Output of a DFT surrogate for known or invented materials.

Task: estimate the ML-PBEsol result for NiPd6Ag in P4/mmm, No. 123.
Answer: estimated band gap 0.00 eV

Task: estimate the ML-HSE06 result for CaFeNi6 in P4/mmm, No. 123.
Answer: estimated band gap 0.00 eV

Task: estimate the ML-r²SCAN+U+rVV10 and HSE06 result for CrSF in Cmcm.
Answer: static dielectric constant 8.6

Task: estimate the ML-r2SCAN result for SrLi2Sn2Ga4 in I4mm, No. 107.
Answer: formation energy -0.33 eV/atom

Task: estimate the ML-r2SCAN result for the (0001) Fe8CuPt surface in R3m, No. 160.
Answer: adsorption energy of H2O by r2SCAN -0.49 eV

Task: estimate the ML-r²SCAN+rVV10 result for the (100) surface of BeZnSe2 in Pna21.
Answer: ionization energy 6.17 eV

Task: estimate the ML-r²SCAN+rVV10 result for K2CdHf3S8 in I41, No. 80.
Answer: mean electron effective mass 0.73 m_e

Q: What does ML-r²SCAN, quasi-harmonic to first order give for Zn3Ru in Pm-3n, No. 223?
A: The mean linear thermal expansion at 300 K by r2SCAN is 12.5 10⁻⁶/K.

Task: estimate the ML-r²SCAN+rVV10 result for the (11-22) AgNb3S6 surface in P63/mcm, No. 193.
Answer: work function 5.15 eV

Q: What does ML-r²SCAN+rVV10 with HSE06 band edges give for In_{Cd} in ordered CdSe0.25S0.75 in Pmn21, No. 31 (optimal growth conditions for forming the defect) (remark: further charges may be stable)?
A: The formation energy with Fermi level in mid gap is -0.54 eV.

Task: estimate the ML-r²SCAN+rVV10 result for a-Hf33.5La3.7O43.3N19.5 (remark: a learned potential made the glass).
Answer: Young's modulus 149 GPa

Task: estimate the ML-HSE06 result for the (0 1 0) Bi4Nb2O11 surface in P-1, No. 2 (from the bulk band edges).
Answer: ionization energy 6.15 eV

Task: estimate the ML-r²SCAN+rVV10 result for C12H14I6N2 in P-1, No. 2.
Answer: hole mass 2.19 m_e

Task: estimate the ML-r²SCAN+rVV10 with HSE06 band edges result for L12 VRh3 (110) on tetragonal Ga2AsP (100) [zincblende (110)] (remark: this method failed a lab check).
Answer: electron barrier 1.14 eV

Task: estimate the ML-r²SCAN, quasi-harmonic to first order result for ThHg3 in P63/mmc.
Answer: mean linear thermal expansion at 300 K by r2SCAN 17.6 10⁻⁶/K

Task: estimate the ML-HSE06 result for Ru2Sn in Pnma, No. 62.
Answer: estimated band gap 0.00 eV